the a-SiO2–crystalline Ti3VN4 interface was studied in ML-DFT-r2SCAN (remark: a learned potential made the glass), where its unrelaxed work of separation equals 0.70 J/m².
CaSi(BO3)2 (0001) in R-3, rhombohedral (from the bulk band edges) was studied in ML-DFT-HSE06, where its ionization potential equals 5.66 eV.
The Fe–Si antisite pair in Zr4Fe4Si7 in I4/mmm, tetragonal (charge: 0) was studied in ML-DFT-r2SCAN, where its energy to exchange two nearby atoms equals 1.79 eV.
Within ML-r2SCAN+rVV10 and HSE06, NaCeS2 in R-3m, rhombohedral is found to have a static dielectric constant of 12.2.
Within ML-r2SCAN+U and HSE06, Mg2Fe3RhO8 in R-3m is found to have a static dielectric constant of 12.1.
Within ML-RPBE, the (0001) surface of Ta2MoS6 in P63/m is found to have an adsorption energy of HCOO by RPBE of 0.27 eV.
Within ML-r2SCAN+U, AlV6O15 in P4_12_12, tetragonal is found to have a bulk modulus of 82 GPa.
Sc5Ag3 in P6_3/mcm, hexagonal was studied in ML-DFT-r2SCAN, where its plasma frequency equals 2.09 eV.